According to ML-r2SCAN+rVV10, cubic Y2O3(110)/tetragonal TiAl(101), lattice match 2 (remark: this method failed a lab check) has a separation work of 1.65 J m⁻².

At the ML-r²SCAN level, amorphous Zn33Al26As16Te25 (remark: a learned potential made the glass) shows a dielectric constant κ (static) of 14.7.

According to ML-r²SCAN, the (110) surface of BeTa4Se4S4 (F-43m) has a γ_surf of 0.60 J m⁻².

According to ML-HSE, Cd2TiGeO6 (Fm-3m) has a predicted energy band gap of 3.92 eV.

According to ML-HSE, LiFeSe2 (Cm) has an optical permittivity ε_opt of 6.19.

At the ML-r2SCAN+U+rVV10 level, the (100) face of Mn2WF7 (C2) (from the bulk band edges) shows an ionization potential (IP) of 6.54 eV.

According to ML-r2SCAN with HSE06 band edges, substitutional aluminum on the magnesium site in SrMgF4 (strontium magnesium fluoride) (Cmc2_1) (in the growth that favours it most) (remark: further charges may be stable) has a formation energy with the Fermi level at midgap of -2.05 eV.

According to ML-r²SCAN, the (001) surface of YHfPd6 (P4/mmm) has an E_ad of F using r²SCAN of -1.86 eV.

According to ML-r2SCAN+rVV10 with HSE06 band edges, a tetragonal SrO2(001)/hexagonal BaAgP(10-10) junction has a valence band discontinuity ΔE_v (positive if higher in SrO2) of -2.86 eV.

According to ML-r2SCAN+rVV10, AgP3Se6 (C2) has a compression modulus of 25.0 GPa.

According to ML-r²SCAN, Li7Pr14Si2B25C14 (Pm) has a compression modulus of 123 GPa.

According to ML-r2SCAN+rVV10, Cu46Ta33N21 glass (1.892 g/cm3) (remark: a learned potential made the glass) has an energy of formation ΔE_f of -0.21 eV atom⁻¹.

According to ML-r²SCAN, S2Ir2Ge (C2/c) has a plasma frequency of 1.92 eV.

At the ML-r2SCAN+rVV10 with HSE06 band edges level, a selenium vacancy defect in Sb3PSe6 (P2_1/m) (in the growth that favours it most) (remark: further charges may be stable) shows a formation energy with the Fermi level at midgap of 0.70 eV.

According to ML-r2SCAN+rVV10, Sn6H3F2OTl (P2_1/c) has an effective mass of holes of 0.64 m0.

According to ML-r2SCAN and r2SCAN+rVV10, ZrP2Se6 (P4_2/m) has a static ε_r of 10.8.

At the ML-r2SCAN+rVV10 level, Mo(110) on In2O3(110) (bixbyite structure) (remark: this method failed a lab check) shows an ideal work of separation (W_sep) of 2.60 J m⁻².

According to ML-r2SCAN with HSE06's shift, (Bi2O3)0.198(PbO)0.359(TeO2)0.263(ZrO2)0.18 glass (remark: a learned potential made the glass; this method failed a lab check) has a predicted Tauc band gap of 3.25 eV.

At the ML-HSE level, C14H8Sn2 (P2_1) shows a predicted energy band gap of 3.24 eV.

At the ML-HSE level, substitutional nitrogen on the selenium site in Zn3BeSe4 (P-43m) (remark: further charges may be stable) shows a charge-state transition level (1−/0) referenced to the VBM of 0.12 eV.

At the ML-r2SCAN+rVV10 level, the monolayer ZrSe2/Cu3Au(111) interface shows an ideal work of separation (unrelaxed) of 0.89 J m⁻².

According to ML-r²SCAN, Cs2KSbF6 (Fm-3m) has a formation energy of -2.82 eV atom⁻¹.

At the ML-r2SCAN+rVV10 level, BL PbBi2S4 (remark: this method failed a lab check) shows an interfacial work of separation of 0.280 J m⁻².

According to ML-r2SCAN with HSE06 band edges, TaIr on GaAs(110) (remark: this method failed a lab check) has an E_c − E_F at the interface of 0.50 eV.

According to ML-RPBE, the (001) face of Zr5Se4 (I4/m) has an energy of adsorption of OH (GGA-RPBE) of -1.36 eV.

According to ML-r²SCAN, the (010) surface of K2VSbTe2S3 (P21/m) has an E_ad of H using r²SCAN of 0.12 eV.

According to ML-r2SCAN+rVV10, the (101) face of LiC4 (Pmma) has a work function φ of 3.35 eV.

According to ML-r²SCAN, the (11-20) face of Cs2NaSmHF5 (P3m1) (remark: 4f levels left out) has an ionization potential (IP) of 5.16 eV.

At the ML-r²SCAN level, Mn2Ag9Sn (P4/mmm) shows a plasma frequency of 5.43 eV.

According to ML-r²SCAN, the (100) face of Sr2Pd3Si5 (Ibam) has a work function φ of 3.80 eV.

At the ML-r²SCAN level, Li2Ce3Cu2AgS8 (P2_1/c) shows a mean linear CTE at 300 K of 18.0 10⁻⁶/K.

At the ML-r2SCAN with HSE06 band edges level, the interface between ScPt and AlGaAs2(110) (remark: this method failed a lab check) shows an E_c − E_F at the interface of 0.76 eV.